ML estimates.

With ML-r2SCAN, we obtain for amorphous SiO2/HfO2 with an oxide layer of Sc, at 10.9×10¹⁴ cations/cm² (remark: a learned potential made the glass; this method failed a lab check; the HfO2 is largely crystalline) a ΔVt of -0.118 V.
Calculations on an amorphous SiO2/HfO2 gate stack with 50% Pb–50% Zr oxide dipole layer with ML-r2SCAN (remark: a learned potential made the glass; this method failed a lab check; the HfO2 is largely crystalline) yield a ΔVt of -0.528 V.
Calculations on an amorphous SiO2/HfO2 gate stack with 75% Cs–25% Ti oxide dipole layer with ML-r2SCAN (remark: a learned potential made the glass; this method failed a lab check; the HfO2 is largely crystalline) yield a ΔVt of -1.722 V.
With ML-r2SCAN, we obtain for an amorphous SiO2/HfO2 gate stack with 50% Al–50% Yb oxide dipole layer (remark: a learned potential made the glass; this method failed a lab check; the HfO2 is largely crystalline) a ΔVt of -0.084 V.
Calculations on an amorphous SiO2/HfO2 gate stack with 50% Sr–50% Th oxide dipole layer with ML-r2SCAN (remark: a learned potential made the glass; this method failed a lab check; the HfO2 is largely crystalline) yield a ΔVt of -0.797 V.
With ML-r2SCAN, we obtain for an amorphous SiO2/HfO2 gate stack with 75% Tb–25% Zr oxide dipole layer (remark: a learned potential made the glass; this method failed a lab check; the HfO2 is largely crystalline) a ΔVt of -0.332 V.
Calculations on amorphous SiO2/HfO2 with an oxide layer of Te, at 10.9×10¹⁴ cations/cm² with ML-r2SCAN (remark: a learned potential made the glass; this method failed a lab check; the HfO2 is largely crystalline) yield a ΔVt of -0.913 V.
Calculations on amorphous SiO2/HfO2 with an oxide layer of 75% Pm and 25% Pb with ML-r2SCAN (remark: a learned potential made the glass; this method failed a lab check; the HfO2 is largely crystalline) yield a ΔVt of -0.669 V.
With ML-r2SCAN, we obtain for amorphous SiO2/HfO2 with an oxide layer of 75% Th and 25% Mg (remark: a learned potential made the glass; this method failed a lab check; the HfO2 is largely crystalline) a ΔVt of -0.387 V.
With ML-r2SCAN, we obtain for amorphous SiO2/HfO2 with an oxide layer of 50% Ra and 50% V (remark: a learned potential made the glass; this method failed a lab check; the HfO2 is largely crystalline) a ΔVt of -0.764 V.
With ML-r2SCAN, we obtain for amorphous SiO2/HfO2 with an oxide layer of 75% Ti and 25% Bi (remark: a learned potential made the glass; this method failed a lab check; the HfO2 is largely crystalline) a ΔVt of -0.265 V.
With ML-r2SCAN, we obtain for amorphous SiO2/HfO2 with an oxide layer of 75% Ce and 25% Zr (remark: a learned potential made the glass; this method failed a lab check; the HfO2 is largely crystalline) a ΔVt of -0.440 V.
With ML-r2SCAN, we obtain for an amorphous SiO2/HfO2 gate stack with 75% V–25% U oxide dipole layer (remark: a learned potential made the glass; this method failed a lab check; the HfO2 is largely crystalline) a ΔVt of -0.241 V.
Calculations on an amorphous SiO2/HfO2 gate stack with 75% V–25% Nb oxide dipole layer with ML-r2SCAN (remark: a learned potential made the glass; this method failed a lab check; the HfO2 is largely crystalline) yield a ΔVt of -0.245 V.
With ML-r2SCAN, we obtain for an amorphous SiO2/HfO2 gate stack with 75% Ce–25% Pr oxide dipole layer (remark: a learned potential made the glass; this method failed a lab check; the HfO2 is largely crystalline) a ΔVt of -0.500 V.
Calculations on an amorphous SiO2/HfO2 gate stack with 50% B–50% Ge oxide dipole layer with ML-r2SCAN (remark: a learned potential made the glass; this method failed a lab check; the HfO2 is largely crystalline) yield a ΔVt of -0.146 V.
With ML-r2SCAN, we obtain for an amorphous SiO2/HfO2 gate stack with 75% Ac–25% Th oxide dipole layer (remark: a learned potential made the glass; this method failed a lab check; the HfO2 is largely crystalline) a ΔVt of -0.552 V.
Calculations on an amorphous SiO2/HfO2 gate stack with 75% Lu–25% La oxide dipole layer with ML-r2SCAN (remark: a learned potential made the glass; this method failed a lab check; the HfO2 is largely crystalline) yield a ΔVt of -0.348 V.
With ML-r2SCAN, we obtain for an amorphous SiO2/HfO2 gate stack with 75% Zr–25% Li oxide dipole layer (remark: a learned potential made the glass; this method failed a lab check; the HfO2 is largely crystalline) a ΔVt of -0.362 V.
With ML-r2SCAN, we obtain for an amorphous SiO2/HfO2 stack with an oxide layer whose cations are 50% promethium and 50% polonium at a combined areal density of 10.9×10¹⁴ cm⁻² (remark: a learned potential made the glass; this method failed a lab check; the HfO2 is largely crystalline) a ΔVt of -0.757 V.
Calculations on an amorphous SiO2/HfO2 gate stack with 75% Li–25% Y oxide dipole layer with ML-r2SCAN (remark: a learned potential made the glass; this method failed a lab check; the HfO2 is largely crystalline) yield a ΔVt of -0.757 V.
With ML-r2SCAN, we obtain for amorphous SiO2/HfO2 with an oxide layer of Tm (remark: a learned potential made the glass; this method failed a lab check; the HfO2 is largely crystalline) a ΔVt of -0.244 V.
With ML-r2SCAN, we obtain for amorphous SiO2/HfO2 with an oxide layer of 75% Sc and 25% Sm (remark: a learned potential made the glass; this method failed a lab check; the HfO2 is largely crystalline) a ΔVt of -0.225 V.
With ML-r2SCAN, we obtain for amorphous SiO2/HfO2 with an oxide layer of V (remark: a learned potential made the glass; this method failed a lab check; the HfO2 is largely crystalline) a ΔVt of -0.233 V.
With ML-r2SCAN, we obtain for an amorphous SiO2/HfO2 stack with an oxide layer whose cations are 50% neodymium and 50% scandium at a combined areal density of 3.6×10¹⁴ cm⁻² (remark: a learned potential made the glass; this method failed a lab check; the HfO2 is largely crystalline) a ΔVt of -0.381 V.
Calculations on an amorphous SiO2–HfO2 dielectric stack whose cerium oxide interlayer contains 3.6×10¹⁴ cations per square centimetre with ML-r2SCAN (remark: a learned potential made the glass; this method failed a lab check; the HfO2 is largely crystalline) yield a ΔVt of -0.486 V.
With ML-r2SCAN, we obtain for an amorphous SiO2/HfO2 gate stack with 75% V–25% In oxide dipole layer (remark: a learned potential made the glass; this method failed a lab check; the HfO2 is largely crystalline) a ΔVt of -0.179 V.
With ML-r2SCAN, we obtain for amorphous SiO2/HfO2 with an oxide layer of 50% Ba and 50% Ho (remark: a learned potential made the glass; this method failed a lab check; the HfO2 is largely crystalline) a ΔVt of -0.921 V.
Calculations on amorphous SiO2/HfO2 with an oxide layer of 75% Tb and 25% Li with ML-r2SCAN (remark: a learned potential made the glass; this method failed a lab check; the HfO2 is largely crystalline) yield a ΔVt of -0.589 V.
With ML-r2SCAN, we obtain for an amorphous SiO2/HfO2 gate stack with 75% Mo–25% W oxide dipole layer (remark: a learned potential made the glass; this method failed a lab check; the HfO2 is largely crystalline) a ΔVt of -0.223 V.
With ML-r2SCAN, we obtain for an amorphous SiO2/HfO2 gate stack with 50% Ba–50% Tl oxide dipole layer (remark: a learned potential made the glass; this method failed a lab check; the HfO2 is largely crystalline) a ΔVt of -1.284 V.